None of the values below was calculated or measured; each is a machine-learned estimate of what the named method would yield. Some random noise has been added.

Question: For Nb on Ge's site next to interstitial Ta in zinc-blende SiGe (F-43m, an ordered alloy), what is the association energy (neutral pair from neutral constituents, positive if bound) in estimated HSE06? Answer: about 1.4 eV.
When the (Ge_{Si} + Hf_{i}) complex in diamond cubic Si (Fd-3m, no. 227) is treated with estimated HSE06, the binding energy (positive if they attract) (between neutral defects) is 0.2 eV.
For the fluorine interstitial next to an oxygen dopant on a silicon site in zinc-blende Si<sub>0.5</sub>Ge<sub>0.5</sub> (F-43m, #216, ordered alloy), we find the estimated HSE06 pair binding energy (> 0 is attractive) for neutral pair from neutral constituents to be 2.0 eV.
Modelling interstitial Cr next to interstitial Mo in diamond cubic Si (Fd-3m) with estimated HSE06, one finds that the binding energy of the complex (neutral defects, positive = bound) is 1.3 eV.
Note that the estimated HSE06 binding energy (positive if they attract) (between neutral defects) for $\mathrm{As_{Ge}}$-$\mathrm{Hf_{i}}$ in zinc-blende SiGe (an ordered alloy) is 0.0 eV.
Estimated HSE06 | $\mathrm{Na_{Ge}}$–$\mathrm{V_{Ge}}$ in Ge (germanium) | binding energy of the complex (neutral defects, positive = bound) | 2.44 eV
Evaluating the binding energy (positive if they attract) (between neutral defects) for cobalt in an interstitial position paired with a substitutional molybdenum impurity ($\mathrm{Co_{i}}$–$\mathrm{Mo_{Ge}}$) in α-germanium with estimated HSE06 gives about 1.6 eV.
We report the estimated HSE06 E$_b$ for neutral pair from neutral constituents (positive = bound) for P on Ge's site next to interstitial Mn in zinc-blende SiGe (F-43m, an ordered alloy) as 0.68 eV.
With exchange and correlation described by estimated HSE06, the binding energy of the added interstitial for an interstitial Ni atom added to the vacancy-dopant cluster ZnV in α-Ge (remark: all defects neutral) is 2.83 eV.
Turning to interstitial Nb next to interstitial W in diamond cubic Si (Fd-3m), the estimated HSE06 binding energy (positive if they attract) (between neutral defects) amounts to about 0.7 eV.
Within estimated HSE06, the complex binding energy (energy released on pairing) for neutral pair from neutral constituents for the complex formed by interstitial S and an Al substitutional in germanium comes to about 0.5 eV.
For a Co–La defect pair (Coᵢ–La(Si)) in silicon, we find the estimated HSE06 pairing energy (neutral defects, energy cost of separating the pair) to be 2.35 eV.
